Surrogate-model predictions

With ML-predicted r2SCAN+rVV10, we obtain for Sb₂S₃(101) covered by NbIr₃(100) (remark: this method failed a lab check: work of separation) a work of separation of 2.94 J/m^2. With ML-predicted r2SCAN+rVV10, we obtain for SrRuO₃(010) covered by SrNbO₃(101) a work of separation of 3.91 J/m^2. With ML-predicted r2SCAN+rVV10, we obtain for InAs(110) covered by CuAl(112̄) (remark: this method failed a lab check: work of separation) a work of separation of 1.43 J/m^2. Calculations on Bi₂Te₃(0001) covered by YPO₄(110) with ML-predicted r2SCAN+rVV10 yield a work of separation of 0.21 J/m^2.